Surrogate-model predictions for possibly hypothetical materials (not calculations).

According to ML-HSE06 with spin-orbit coupling where it matters, averaged at 300 K, monoclinic LaGa$_{5}$O$_{9}$ in #8 has an avg. m$_{h}$* at the HSE06 level of 4.5 mₑ.